crystal  space group  system  functional  result
tetragonal CaNiAlSi<sub>2</sub>  I-4m2, #119  -  ML-r²SCAN  C<sub>12</sub> 50 GPa
tetragonal Hf<sub>4</sub>ZnAl<sub>11</sub>  P4mm, #99  neutral Hf vacancy  ML-r²SCAN  net magnetic moment of the vacancy supercell relative to the pristine supercell -0.001 Bohr magnetons